| crystal | space group | system | theory | remark | result |
|---|---|---|---|---|---|
| Ca6 Ga3 Se14 Sr2 Zn3 | P21 | Ga on the Se site (GaSe), optimal growth conditions for forming the defect | ML-r²SCAN with HSE06 band edges | further charges may be stable | defect formation energy at mid-gap 2.2 eV |
| SiCaON glass (37.1 at.% Si, 3.2 at.% Ca, 24.5 at.% O and 35.2 at.% N) | - | - | ML-r²SCAN+rVV10 | a learned potential made the glass | modulus of elasticity 167 GPa |
| trigonal ZrS2(0001)/hexagonal BN(0001) heterojunction | - | - | ML-r²SCAN+rVV10 with HSE06 band edges | - | valence band discontinuity ΔE_v (positive if higher in ZrS2) -0.2 eV |
| Cs2Ca4Te9Pb4 | R3 | - | ML-r2SCAN meta-GGA | - | ε_∞ (r2SCAN) 9 |
| Cr1 Ga2 O6 V1 | Pnn2 | - | ML-r²SCAN+U | - | hole mass 9 m0 |
| AlGaAs2(110) with a NbPtSi overlayer | - | - | ML-r2SCAN meta-GGA | - | interfacial energy per unit area (γ_int) 1.2 J/m² |
| orthorhombic Pd3B(110) on tetragonal BaS3(100) | - | - | ML-r²SCAN+rVV10 with HSE06 band edges | this method failed a lab check | n-type Schottky barrier height 1.2 eV |
| ZrSiHfSrON glass (20.2 at.% Zr, 6.9 at.% Si, 6.5 at.% Hf, 4.6 at.% Sr, 42.1 at.% O and 19.8 at.% N) | - | - | ML-r²SCAN+rVV10 | a learned potential made the glass | mass density 5.7 g cm⁻³ |